{"formula": "YOI", "sg": "C2/m, monoclinic", "case": "at 300 K", "xc": "ML-r2SCAN+rVV10", "lattice thermal conductivity (c) [W/(m K)]": 2.1}
{"formula": "KY5S8", "sg": "C2/m", "case": "at 300 K", "xc": "ML-r2SCAN", "lattice thermal conductivity (c) [W/(m K)]": 1.1}
{"formula": "Li2CeN2 (lithium cerium nitride)", "sg": "P-3m1, trigonal", "case": "at 300 K", "xc": "ML-r2SCAN", "lattice thermal conductivity (c) [W/(m K)]": 6}
{"formula": "Sr7CaPd2O12", "sg": "R32", "case": "at 300 K", "xc": "ML-r2SCAN", "lattice thermal conductivity (c) [W/(m K)]": 5}
{"formula": "Na2MgGeS4", "sg": "Pmn2_1, orthorhombic", "case": "at 300 K", "xc": "ML-r2SCAN", "lattice thermal conductivity (c) [W/(m K)]": 2.8}
{"formula": "Ba2Mg2As2O", "sg": "I4/mmm, tetragonal", "case": "at 300 K", "xc": "ML-r2SCAN", "lattice thermal conductivity (c) [W/(m K)]": 2.3}
{"formula": "DyWSe4Cl", "sg": "C2/m, monoclinic", "case": "at 300 K", "xc": "ML-r2SCAN", "lattice thermal conductivity (c) [W/(m K)]": 1.0}
{"formula": "Cu2ZnSnTe2S2", "sg": "C2", "case": "at 300 K", "xc": "ML-r2SCAN+rVV10", "lattice thermal conductivity (c) [W/(m K)]": 7}
{"formula": "KW3I3Cl4", "sg": "P-31c, trigonal", "case": "at 300 K", "xc": "ML-r2SCAN+U+rVV10", "lattice thermal conductivity (c) [W/(m K)]": 0.4}
{"formula": "PbSbO2Br", "sg": "Cmcm", "case": "at 300 K", "xc": "ML-r2SCAN", "lattice thermal conductivity (c) [W/(m K)]": 2.5}
{"formula": "Ca3BiSF8", "sg": "P4/nmm", "case": "at 300 K", "xc": "ML-r2SCAN", "lattice thermal conductivity (c) [W/(m K)]": 1.6}
{"formula": "SrCdSi2P4", "sg": "I-4", "case": "at 300 K", "xc": "ML-r2SCAN+rVV10", "lattice thermal conductivity (c) [W/(m K)]": 1.7}
{"formula": "K3HOs3RhO5", "sg": "Pc", "case": "at 300 K", "xc": "ML-r2SCAN", "lattice thermal conductivity (c) [W/(m K)]": 2.2}
{"formula": "NiInPaS3 (nickel indium protactinium sulfide)", "sg": "Cmcm, orthorhombic", "case": "at 300 K", "xc": "ML-r2SCAN+rVV10", "lattice thermal conductivity (c) [W/(m K)]": 1.1}
{"formula": "BaLaGa3O7 (barium lanthanum gallium oxide)", "sg": "Cmm2, orthorhombic", "case": "at 300 K", "xc": "ML-r2SCAN", "lattice thermal conductivity (c) [W/(m K)]": 1.8}
{"formula": "Dy3SnB12Te2Cl17", "sg": "Pnma, orthorhombic", "case": "at 300 K", "xc": "ML-r2SCAN", "lattice thermal conductivity (c) [W/(m K)]": 0.6}